Surrogate-model predictions

Calculations on cubic YPd₃ (110) on orthorhombic MoO₃ (100) with ML-r2SCAN+rVV10 (remark: this method failed a lab check: work of separation) yield a separation work of 2.36 J/m^2.
With ML-r2SCAN+rVV10, we obtain for hexagonal TaSi₂ (0001) on cubic CdS (111)A (remark: this method failed a lab check: work of separation) a separation work of 1.24 J/m^2.
Calculations on bcc Mo (100) on monoclinic ZrSe₃ (101) with ML-r2SCAN+rVV10 (remark: this method failed a lab check: work of separation) yield a separation work of 2.9 J/m^2.
Calculations on hexagonal NdGa₂ (10-11) on orthorhombic ZnSb (010) with ML-r2SCAN+rVV10 (remark: this method failed a lab check: work of separation) yield a separation work of 1.41 J/m^2.
Calculations on hexagonal Zr₅Ge₃ (10-10) on TiO₂ (112) [I4₁/amd] with ML-r2SCAN+rVV10 (remark: this method failed a lab check: work of separation) yield a separation work of 2.4 J/m^2.
Calculations on tetragonal Co₂B (110) on trigonal AgScSe₂ (10-12) with ML-r2SCAN+rVV10 (remark: this method failed a lab check: work of separation) yield a separation work of 2.22 J/m^2.
Calculations on cubic NaBr (100) on cubic CdTe (100) with ML-r2SCAN+rVV10 yield a separation work of 0.22 J/m^2.
With ML-r2SCAN+rVV10, we obtain for bcc Ta (110) on rock-salt KI (100) (remark: this method failed a lab check: work of separation) a separation work of 0.42 J/m^2.
With ML-r2SCAN+rVV10, we obtain for hexagonal Re (10-11) on hexagonal MoC (11-20) a separation work of 6.08 J/m^2.
With ML-r2SCAN+rVV10, we obtain for hexagonal TaB₂ (10-11) on cubic NaBr (100) (remark: this method failed a lab check: work of separation) a separation work of 0.41 J/m^2.
Calculations on antifluorite Ir₂P (111) on tetragonal CaHI (001) with ML-r2SCAN+rVV10 (remark: this method failed a lab check: work of separation) yield a separation work of 0.4 J/m^2.
With ML-r2SCAN+rVV10, we obtain for B2 HoMg (100) on cubic YZn (100) a separation work of 2.42 J/m^2.
Calculations on WC-type MoP (10-10) on cubic CuBr (100) with ML-r2SCAN+rVV10 (remark: this method failed a lab check: work of separation) yield a separation work of 0.91 J/m^2.
With ML-r2SCAN+rVV10, we obtain for cubic ThN (110) on cubic CoSi (110) a separation work of 2.47 J/m^2.
Calculations on rhombohedral LaAlO₃ (11-20) on orthorhombic LaCrO₃ (001) with ML-r2SCAN+rVV10 yield a separation work of 3.59 J/m^2.
With ML-r2SCAN+rVV10, we obtain for cubic NbC (100) on PbFCl-type BaHCl (001) (remark: this method failed a lab check: work of separation) a separation work of 0.51 J/m^2.
Calculations on CsCl-type ThTe (111) on hexagonal Ti₃Se₄ (10-10) with ML-r2SCAN+rVV10 yield a separation work of 2.02 J/m^2.
Calculations on L12 VIr₃ (100) on Ruddlesden-Popper Ca₃Ti₂O₇ (100) with ML-r2SCAN+rVV10 (remark: this method failed a lab check: work of separation) yield a separation work of 2.36 J/m^2.
Calculations on L12 NbIr₃ (100) on tetragonal CuAl₂ (211) with ML-r2SCAN+rVV10 yield a separation work of 5.35 J/m^2.
With ML-r2SCAN+rVV10, we obtain for Fm-3m HgF2(110) on P42/mnm Bi2MgO6(110) a separation work of 1.05 J/m^2.
With ML-r2SCAN+rVV10, we obtain for cubic Sr₃SnO (110) on cubic ZnS (110) (remark: this method failed a lab check: work of separation) a separation work of 1.05 J/m^2.
Calculations on tetragonal K₂MgH₄ (001) on cubic CdTe (100) with ML-r2SCAN+rVV10 yield a separation work of 0.45 J/m^2.
Calculations on cubic NdSe (100) on tetragonal InGaAs₂ (001) [zincblende (100)] with ML-r2SCAN+rVV10 (remark: this method failed a lab check: work of separation) yield a separation work of 1.35 J/m^2.
Calculations on orthorhombic V₂B₃ (111) on trigonal Ag₂BaS₂ (0001) with ML-r2SCAN+rVV10 (remark: this method failed a lab check: work of separation) yield a separation work of 1.42 J/m^2.
With ML-r2SCAN+rVV10, we obtain for the LaOCl (001)–Pt₃Sn (111) interface (remark: this method failed a lab check: a work of adhesion's change between two substrates) an ideal work of separation (W_sep) of 0.46 J/m^2.
With ML-r2SCAN+rVV10, we obtain for Pm-3m CoGa(110) on F-43m AlSb(110) (remark: this method failed a lab check: work of separation) a separation work of 1.55 J/m^2.
With ML-r2SCAN+rVV10, we obtain for Pm-3m ThRh3(110) on P4/nmm LaCuOS(102) (remark: this method failed a lab check: work of separation) a separation work of 1.95 J/m^2.
With ML-r2SCAN+rVV10, we obtain for the HfGeO₄ (001)–Pd (001) interface (remark: this method failed a lab check: a work of adhesion's change between two substrates) an ideal work of separation (W_sep) of 0.99 J/m^2.
Calculations on I-4 ZnAl2Se4(001) on Fm-3m NaCl(100) with ML-r2SCAN+rVV10 yield a separation work of 0.5 J/m^2.
Calculations on P4/nmm ZrS(001) on Fd-3m Si(100) with ML-r2SCAN+rVV10 (remark: this method failed a lab check: work of separation) yield a separation work of 0.91 J/m^2.
Calculations on P-421c Pd4S(001) on R-3m PdCoO2(0001) with ML-r2SCAN+rVV10 yield a separation work of 3.66 J/m^2.
Calculations on hexagonal Ti (10-11) on tetragonal ScVO₄ (101) with ML-r2SCAN+rVV10 (remark: this method failed a lab check: work of separation) yield a separation work of 3.68 J/m^2.